Machine-learning estimates, not calculations

- Pb(001) on Sn-ended SrSnO3(010) (orthorhombic perovskite structure): ML-predicted r2SCAN+rVV10 (remark: this method failed a lab check: a work of adhesion's change between two substrates) ideal work of separation (W_sep) 0.91 J/m2
- Pm3̄m Ti₃InN (111) deposited on P6̄2m TaN (101̄0): ML-predicted r2SCAN+rVV10 separation work 5.52 J/m2
- Pnma Pd3B(001) on R-3m Bi3Se4(0001): ML-predicted r2SCAN+rVV10 separation work 1.24 J/m2
- Pm3̄n Mo₃Ge (100) deposited on F4̄3m BeTe (100): ML-predicted r2SCAN+rVV10 (remark: this method failed a lab check: work of separation) separation work 2.14 J/m2
- Pm-3m YPt3(100) on Fm-3m Fe3Al(100): ML-predicted r2SCAN+rVV10 separation work 5.4 J/m2
- RuAl (110)/YSi (010): ML-predicted r2SCAN+rVV10 (remark: this method has passed no lab check, and failed one on pairs that react) ideal work of separation (W_sep) 2.84 J/m2
- I41/amd YSi2(001) on Fm-3m HoTe(100): ML-predicted r2SCAN+rVV10 separation work 1.23 J/m2
- Fm-3m Pt(110) on Pm-3n Mo3Si(110): ML-predicted r2SCAN+rVV10 separation work 6.23 J/m2